# Estimates from a network trained on simulations for possibly hypothetical materials (not calculations)

Within ML-r2SCAN meta-GGA, a ScCu/BeTe(110) stack is found to have an interface energy of -0.6 J/m².
a Ta5Si3/ZnO(10-10) stack was studied in ML-r2SCAN meta-GGA, where its interface energy equals 1.3 J/m².
Within ML-r2SCAN meta-GGA, a NbGe2/InP(110) stack is found to have an interface energy of 1.1 J/m².
Within ML-r2SCAN meta-GGA, a Hf3Ge2/InGaP2(110) stack is found to have an interface energy of 0.3 J/m².
a V2C/InGaAs2(110) stack was studied in ML-r2SCAN meta-GGA, where its interface energy equals 1.5 J/m².
a Na/AlN(10-10) stack was studied in ML-r2SCAN meta-GGA, where its interface energy equals 1.9 J/m².
Within ML-r2SCAN meta-GGA, a V3Si/CdZnTe2(001) stack is found to have an interface energy of 1.2 J/m².
Within ML-r2SCAN meta-GGA, a VPd3/β-Ga2O3(100) stack is found to have an interface energy of 1.4 J/m².
a Zr3Au/InGaP2(001) stack was studied in ML-r2SCAN meta-GGA, where its interface energy equals -1.1 J/m².
TaS2 on AlAs(001) was studied in ML-r2SCAN meta-GGA, where its interface energy equals 0.3 J/m².
a ZrVSi/Ga2AsP(110) stack was studied in ML-r2SCAN meta-GGA, where its interface energy equals 0.2 J/m².
Within ML-r2SCAN meta-GGA, a Pt3In/InP(100) stack is found to have an interface energy of 0.1 J/m².
an YIr2/Ge(111) stack was studied in ML-r2SCAN meta-GGA, where its interface energy equals 0.3 J/m².
a ScZn/Cd2SeTe(001) stack was studied in ML-r2SCAN meta-GGA, where its interface energy equals -0.8 J/m².
a Ni2Ga3/Ga2AsSb(001) stack was studied in ML-r2SCAN meta-GGA, where its interface energy equals 1.0 J/m².
Within ML-r2SCAN meta-GGA, a GdSi/ZnS(001) stack is found to have an interface energy of -1.1 J/m².